Machine-learning estimates, not calculations

We ran ML-r2SCAN+rVV10 on Pnma Co2Si(001) on P63/mmc Mg(10-11) and found that its interfacial work of separation is 2.63 J/m^2.
When Fm-3m Co(100) on Pbcn V2C(111) is calculated with ML-r2SCAN+rVV10, the interfacial work of separation is 4.47 J/m^2.
When the CeO2(110)/BaAu2O4(112) interface is calculated with ML-r2SCAN+rVV10, the interfacial work of separation is 1.7 J/m^2.
We ran ML-r2SCAN+rVV10 on the Ti2C(100)/YGe3(010) interface and found that its interfacial work of separation is 2.77 J/m^2.
We ran ML-r2SCAN+rVV10 on the YRh2(110)/Ag2ZnSnS4(001) interface (remark: this method failed a lab check: work of separation) and found that its interfacial work of separation is 2.25 J/m^2.
When Mg(0001) on Ta-ended Ta2N(10−11) (ε-Fe2N structure) is calculated with ML-r2SCAN+rVV10 (remark: this method has passed no lab check, and failed one on pairs that react), the interfacial work of separation is 2.84 J/m^2.
We ran ML-r2SCAN+rVV10 on the HfGe2(010)/SrCaSi(100) interface (remark: this method failed a lab check: work of separation) and found that its interfacial work of separation is 1.32 J/m^2.
When the SiTe2(10-10)/KH(110) interface is calculated with ML-r2SCAN+rVV10 (remark: this method failed a lab check: work of separation), the interfacial work of separation is 0.25 J/m^2.
We ran ML-r2SCAN+rVV10 on the YGe(001)/tetragonal ZrO2(100) interface (remark: this method failed a lab check: work of separation) and found that its interfacial work of separation is 1.77 J/m^2.
When the YCo5(10-10)/MoSi2(101) interface is calculated with ML-r2SCAN+rVV10, the interfacial work of separation is 4.59 J/m^2.
When the TiO2(101) [I4_1/amd]/CdSnAs2(110) interface is calculated with ML-r2SCAN+rVV10, the interfacial work of separation is 0.3 J/m^2.
When the Mo5Si3(110)/Tm(0001) interface is calculated with ML-r2SCAN+rVV10, the interfacial work of separation is 3.67 J/m^2.
When the Co2B(110)/ThN(100) interface is calculated with ML-r2SCAN+rVV10, the interfacial work of separation is 3.53 J/m^2.
When the Si(111)/CdTe(110) interface is calculated with ML-r2SCAN+rVV10, the interfacial work of separation is 1.38 J/m^2.
We ran ML-r2SCAN+rVV10 on the NiSi(011)/Ni3B(010) interface and found that its interfacial work of separation is 4.52 J/m^2.
We ran ML-r2SCAN+rVV10 on the Nb5Ge3(110)/NaBr(110) interface (remark: this method failed a lab check: work of separation) and found that its interfacial work of separation is 0.77 J/m^2.
When the MgCu2(110)/Bi2Ru2O7(100) interface is calculated with ML-r2SCAN+rVV10, the interfacial work of separation is 2.83 J/m^2.
When the MgAs4(100)/cubic PbTiO3(100) interface is calculated with ML-r2SCAN+rVV10, the interfacial work of separation is 0.66 J/m^2.
When Fd-3m LiGa(110) on Fm-3m TaN(100) is calculated with ML-r2SCAN+rVV10, the interfacial work of separation is 1.66 J/m^2.
When the Ta2C(01-11)/V(100) interface is calculated with ML-r2SCAN+rVV10, the interfacial work of separation is 4.65 J/m^2.
When the Ge(100)/YN(100) interface is calculated with ML-r2SCAN+rVV10, the interfacial work of separation is 1.16 J/m^2.
When Fd-3m LaMg2(110) on Fm-3m ErAs(100) is calculated with ML-r2SCAN+rVV10, the interfacial work of separation is 1.54 J/m^2.
When the WN(0001)/Zr(0001) interface is calculated with ML-r2SCAN+rVV10, the interfacial work of separation is 5.83 J/m^2.
We ran ML-r2SCAN+rVV10 on P213 PdGa(110) on Pm-3m FeCo(110) and found that its interfacial work of separation is 3.56 J/m^2.